Surrogate-model predictions

Q: What does ML-estimated r2SCAN+rVV10 give for Fm-3m TiN(100) with a Fd-3m LiGa(110) overlayer?
A: The separation work is 1.1 J/m^2.